Rough figures, taken from calculations and perturbed at random.

The approximate r2SCAN meta-GGA result for the minimum computed energy of the pair at 4.34 Å relative to the pair at its shortest separation (total charge 0) of the Si–Zn complex (Si_Ga–Zn_Ga) in monoclinic Ga2O3 is about 0.2 eV.
This section concerns the C–Ta complex (C_O–Ta_Hf) in HfZrO4 (Pc, modeled as an ordered alloy), whose minimum computed energy of the pair at 4.17 Å relative to the pair at its shortest separation (total charge -1) in approximate r2SCAN meta-GGA is about 0.76 eV.
Entry for the N–Zr complex (N_O–Zr_La) in A-La2O3: approximate r2SCAN meta-GGA minimum computed energy of the pair at 5.39 Å relative to the pair at its shortest separation (total charge 0) = 0.37 eV.
Note on Si on In's site next to Zr on In's site in bixbyite In2O3 (Ia-3): minimum computed energy of the pair at 5.08 Å relative to the pair at its shortest separation (total charge +2) with approximate r2SCAN meta-GGA is about 0.6 eV.
Estimated minimum computed energy of the pair at 4.45 Å relative to the pair at its shortest separation (total charge -2) for La on Hf's site next to N on O's site in monoclinic HfO2 (P21/c) (approximate r2SCAN meta-GGA): about -0.13 eV.
We consider Ca on Zr's site next to Mg on Zr's site in monoclinic ZrO2 (P21/c), for which the approximate r2SCAN meta-GGA minimum computed energy of the pair at 4.56 Å relative to the pair at its shortest separation (total charge -4) is about 0.1 eV.
As for the F–Sr complex (F_O–Sr_La) in rhombohedral perovskite LaAlO3, the minimum computed energy of the pair at 4.56 Å relative to the pair at its shortest separation (total charge 0) with approximate r2SCAN meta-GGA comes out at about 0.0 eV.
Using approximate r2SCAN meta-GGA, we find that the minimum computed energy of the pair at 4.91 Å relative to the pair at its shortest separation (total charge 0) for the C–Sn complex (C_As–Sn_In) in CuAu-type InGaAs2 (modeled as an ordered alloy) is about 0.4 eV.
Using approximate r2SCAN meta-GGA, we find that the minimum computed energy of the pair at 4.33 Å relative to the pair at its shortest separation (total charge 0) for the F–Ga complex (F_O–Ga_Ge) in argutite (GeO2) is about 0.4 eV.
Estimated minimum computed energy of the pair at 4.35 Å relative to the pair at its shortest separation (total charge +1) for the P–vacancy complex (P_C–Va_C) in 4H-SiC (approximate r2SCAN meta-GGA): 0.98 eV.
Checked the approximate r2SCAN meta-GGA minimum computed energy of the pair at 4.92 Å relative to the pair at its shortest separation (total charge -3) for the Ca–N complex (Ca_Hf–N_O) in monoclinic HfO2 (P21/c) and got -0.6 eV.
Approximate r2SCAN meta-GGA puts the minimum computed energy of the pair at 4.55 Å relative to the pair at its shortest separation (total charge 0) for F on O's site next to Mg on In's site in bixbyite In2O3 (Ia-3) at 0.40 eV.
The approximate r2SCAN meta-GGA functional places the minimum computed energy of the pair at 4.84 Å relative to the pair at its shortest separation (total charge 0) for C on As's site next to Si on Ga's site in CuAu-I ordered InGaAs2 (P-4m2, an ordered alloy) (remark: C_As–Si_Ga(0) can rearrange into a lower defect) at 0.21 eV.
Our approximate r2SCAN meta-GGA estimate of the minimum computed energy of the pair at 3.45 Å relative to the pair at its shortest separation (total charge +3) for the As–vacancy complex (As_Ge–Va_O) in rutile GeO2 (P42/mnm) is -0.15 eV.
With the approximate r2SCAN meta-GGA functional, the minimum computed energy of the pair at 4.4 Å relative to the pair at its shortest separation (total charge -3) for the B–Mg complex (B_C–Mg_Si) in 4H-SiC (remark: B_C–Mg_Si can rearrange into a lower defect) works out to about -0.96 eV.
